ML estimates for possibly hypothetical materials:

When K1 O12 Pu3 Tl4 (No. 8) is calculated with ML-DFT (r2SCAN), the E_coh is 4.75 eV per atom. When K3PuBr6 (P21/c) is calculated with ML-r2SCAN+U, the magnetisation μ_0M is 0.158 T.